Machine-learning estimates, not calculations

Substitutional Na on the Hf site paired with Ti substituting for Hf at nearest-neighbour distance in Hf0.5Zr0.5O2 in hafnia's polar orthorhombic form, with Hf and Zr in alternate (001) planes was studied in ML-HSE06, where its binding energy (positive if they attract) (Na_Hf(0) + Ti_Hf(0) → Na_Hf–Ti_Hf(0)) equals 0.48 eV.
An extra Cr atom between lattice sites in the first coordination shell of F occupying one O site in β-Ga2O3 was studied in ML-HSE06, where its binding energy (positive if they attract) (between neutral defects) equals 0.17 eV.
Within ML-estimated HSE06, Al at a site normally held by Zr and an empty Zr lattice site on neighbouring sites in monoclinic ZrO2 in P21/c is found to have a binding energy with the Fermi level at the conduction band's bottom of 0.08 eV.
The nearest-neighbour pair of the Zr-on-Hf substitution and substitutional W on the Hf site in HfO2 in Pca21 was studied in surrogate HSE06, where its energy lowering upon pairing, W_Hf(-4) + Zr_Hf(0) → W_Hf–Zr_Hf(-4) equals 0.17 eV.
Within ML-predicted HSE06, a vacancy on the Si sublattice paired with the Mg-on-Si substitution at nearest-neighbour distance in alpha-quartz SiO2 in P3221 is found to have a binding energy (positive if they attract) (between neutral defects) of 3.58 eV.
Ag replacing a Mo atom next to O on the S site in bulk 2H-MoS2 was studied in surrogate HSE06, where its Fermi-level-dependent binding energy at mid-gap equals 0.54 eV.
Within surrogate HSE06, nitrogen substituting for silicon next to an oxygen interstitial in 4H-SiC in P63mc is found to have a complex binding energy, N_Si(+1) + O_i(0) → N_Si–O_i(+1) of 1.4 eV.
The nearest-neighbour configuration of an extra F atom between lattice sites and one Cl atom in an interstitial position in hexagonal GaN was studied in ML-predicted HSE06, where its binding energy for E_F pinned at the conduction band's bottom equals 0.31 eV.
The 1NN complex of substitutional N on the O site with one Zn atom in place of a host La atom in hexagonal La2O3 was studied in ML-predicted HSE06, where its Fermi-level-dependent binding energy at mid-gap equals 0.17 eV.
The first-neighbour pair formed by Nb substituting for Mg and F on the O sublattice in rock-salt MgO was studied in ML-HSE06, where its binding energy (positive if they attract) (Fermi level at the valence band's top) equals -1.53 eV.
Within estimated HSE06, Al on Ge's site next to Mo on Ge's site in diamond-cubic Ge is found to have an energy released by the reaction Al_Ge(-1) + Mo_Ge(0) → Al_Ge–Mo_Ge(-1) of 0.23 eV.
Within ML-predicted HSE06, a nearest-neighbor pair of the In vacancy and Nb on the In site in InGaZnO4 in P2/m (an ordered alloy) is found to have a pair binding energy for a Fermi level at the conduction band's bottom of 2.56 eV.
Substitutional O on the Ge sublattice paired with Ti substituting for Ge in quartz-type GeO2 was studied in ML-predicted HSE06, where its binding energy (positive if they attract) (between neutral defects) equals 0.64 eV.
La at an Al site beside Hf at an Al site in wurtzite AlN in P63mc was studied in ML-estimated HSE06, where its binding energy evaluated at the valence band's top equals -0.32 eV.
Li at a site normally held by Al with Ti on the Al sublattice as its nearest neighbour in theta-Al2O3 in C2/m was studied in ML-HSE06, where its energy lowering upon pairing, Li_Al(-1) + Ti_Al(+1) → Li_Al–Ti_Al(0) equals 0.85 eV.
Within ML-predicted HSE06, the nearest-neighbour pair of one Nb atom in place of a host Ga atom and one Al atom in place of a host Ga atom in zinc-blende GaP in F-43m is found to have a binding energy (positive if they attract) (Al_Ga(0) + Nb_Ga(+1) → Al_Ga–Nb_Ga(+1)) of 0.02 eV.
Within ML-HSE06, the Ni_i-Ni_i complex in hafnon, HfSiO4 is found to have a stabilization energy of the pair in Ni_i(+1) + Ni_i(+1) → Ni_i–Ni_i(+2) of 0.07 eV.
The nearest-neighbour configuration of the Be_Si substitutional defect and the Re-on-Si substitution in beta-Si3N4 in P63/m was studied in surrogate HSE06, where its binding energy of the neutral pair equals 4.22 eV.
Within ML-predicted HSE06, C on Si's site next to interstitial Co in c-Si is found to have a binding energy evaluated at the valence band's top of -0.11 eV.
Within ML-predicted HSE06, a single Ga atom replacing As in the first coordination shell of Ba occupying one Ga site in CuAu-I ordered InGaAs2 in P-4m2 (an ordered alloy) is found to have a binding energy with pair and constituents neutral of 0.89 eV.
Within ML-predicted HSE06, Ag at a site normally held by In and one I atom in place of a host O atom on neighbouring sites in bixbyite In2O3 in Ia-3 is found to have a stabilization energy of the pair in Ag_In(+1) + I_O(+3) → Ag_In–I_O(+4) of 1.82 eV.